## BaF7MgV (P21/c)
ML-r²SCAN+U results
magnetic energy difference ΔE = E_other − EFM (lowest-energy other order): 0 meV per magnetic atom

## Ac3F24LaLi4Ni4 (P-42m)
ML-DFT-HSE06 results
magnetic energy difference ΔE = E_other − EFM (lowest-energy other order): -7 meV per magnetic atom

## MoNSc2 (P-3m1)
ML-DFT-r2SCAN results
magnetic energy difference ΔE = E_other − EFM (lowest-energy other order): -1 meV per magnetic atom

## CrPd7Cu4 (C2/m)
ML-DFT-r2SCAN results
magnetic energy difference ΔE = E_other − EFM (lowest-energy other order): -43 meV per magnetic atom

## H2Na3OsSe6 (C2)
ML-DFT-r2SCAN results
magnetic energy difference ΔE = E_other − EFM (lowest-energy other order): -5 meV per magnetic atom

## MgMoO6Sr3 (R-3c)
ML-DFT-r2SCAN results
magnetic energy difference ΔE = E_other − EFM (lowest-energy other order): -6 meV per magnetic atom

## Mg3Ge3Cu2O12 (I212121)
ML-r²SCAN+U results
magnetic energy difference ΔE = E_other − EFM (lowest-energy other order): -6 meV per magnetic atom

## FeNi3Se6 (Pm)
ML-DFT-HSE06 results
magnetic energy difference ΔE = E_other − EFM (lowest-energy other order): -14 meV per magnetic atom